These calculated values have been blurred a little, so none is exact

crystal; symmetry; system; method; remark; result
diamond-cubic germanium; No. 227; defect pair of an interstitial fluorine atom and a substitutional phosphorus dopant (Fᵢ–P_Ge); approximate DFT-HSE06; -; pair binding energy (isolated defects minus complex) for neutral defects 0.87 eV
c-silicon; -; defect pair of an interstitial chlorine atom and a substitutional tellurium dopant (Clᵢ–Te_Si); approximate DFT-HSE06; -; pair binding energy (isolated defects minus complex) for neutral defects 1.2 eV
monoclinic hafnia; No. 14; defect pair of a titanium-on-hafnium substitution and a magnesium-on-hafnium substitution (Ti_Hf–Mg_Hf); approximate DFT-HSE06; -; pair binding energy (isolated defects minus complex) for (Mg_Hf-Ti_Hf)[2-] from Mg_Hf[2-] + Ti_Hf[0] 0.4 eV
m-zirconium dioxide; -; defect pair of a zirconium monovacancy and a niobium-on-zirconium substitution (V_Zr–Nb_Zr); approximate DFT-HSE06; "the host may rearrange around Nb_Zr–v_Zr(0); the host may rearrange around v_Zr(0); v_Zr can rearrange into a lower defect"; pair binding energy (isolated defects minus complex) for neutral defects 3.09 eV
sinoite (disilicon dinitride oxide); -; defect pair of a nitrogen monovacancy and a carbon-on-nitrogen substitution (V_N–C_N); approximate DFT-HSE06; "C_N–v_N can rearrange into a lower defect; v_N can rearrange into a lower defect"; pair binding energy (isolated defects minus complex) for (C_N-V_N)[2+] from C_N[+] + V_N[+] 0.52 eV
zinc-blende SiGe; -; defect pair of an interstitial oxygen atom and a carbon-on-silicon substitution (Oᵢ–C_Si), compositionally ordered alloy; approximate DFT-HSE06; "C_Si–O_i(0) can rearrange into a lower defect; C_Si(0) can rearrange into a lower defect"; pair binding energy (isolated defects minus complex) for neutral defects 0.59 eV
zinc-blende boron arsenide; -; defect pair of a carbon-on-arsenic substitution and a carbon-on-arsenic substitution (C_As–C_As); approximate DFT-HSE06; -; pair binding energy (isolated defects minus complex) for (C_As-C_As)[0] from C_As[-] + C_As[-] + 2 h⁺ 0.06 eV
zinc-blende ZnS; No. 216; defect pair of a zinc monovacancy and an aluminum-on-zinc substitution (V_Zn–Al_Zn); approximate DFT-HSE06; -; pair binding energy (isolated defects minus complex) for (Al_Zn-V_Zn)[-] from Al_Zn[+] + V_Zn[2-] 1.36 eV
wurtzite gallium nitride; No. 186; defect pair of a gallium monovacancy and a carbon-on-nitrogen substitution (V_Ga–C_N); approximate DFT-HSE06; "C_N–v_Ga(+2) can rearrange into a lower defect; C_N–v_Ga can rearrange into a lower defect"; pair binding energy (isolated defects minus complex) for (C_N-V_Ga)[2+] from C_N[+] + V_Ga[+] 4.89 eV
wurtzite beryllium oxide; -; defect pair of a beryllium monovacancy and a fluorine-on-oxygen substitution (V_Be–F_O); approximate DFT-HSE06; -; pair binding energy (isolated defects minus complex) for (F_O-V_Be)[3-] from F_O[-] + V_Be[2-] -0.58 eV
HZO; No. 7; defect pair of an oxygen interstitial and a tantalum-on-hafnium substitution (Oᵢ–Ta_Hf), compositionally ordered alloy; approximate DFT-HSE06; "the host may rearrange around Ta_Hf–O_i(-4); some electrons of Ta_Hf–O_i(-4) may be the host's own"; pair binding energy (isolated defects minus complex) for (Ta_Hf-Oᵢ)[4-] from Ta_Hf[2-] + Oᵢ[2-] -0.01 eV
α-quartz silica; No. 154; defect pair of a phosphorus-on-silicon substitution and a germanium-on-silicon substitution (P_Si–Ge_Si); approximate DFT-HSE06; the host may rearrange around Ge_Si–P_Si(-1); pair binding energy (isolated defects minus complex) for EF at the CBM 0.45 eV